Learned estimates of DFT results for known or invented materials:

SrNi5Ga [R-3m], (0001) surface | an ML model of the study of adsorption in HSE06+D4 (starting from r2SCAN's structures) | adsorption energy E_ads of HCOO calculated using HSE06 with the D4 dispersion correction: -3.02 eV
MgHfIrPt [F-43m, cubic], (110) slab | ML-r²SCAN | E_ads of NH3 (r2SCAN): -1.09 eV
SrIr12B6 [R-3m], (01-12) surface | ML-RPBE | RPBE ΔE_ads(*H): -0.66 eV
LaZr2Ta2Ga3B3 [P3m1, trigonal], (0001) slab | ML-BEEF-vdW, on RPBE's structures | energy of adsorption E_ad of oxygen at the BEEF-vdW level: -2.34 eV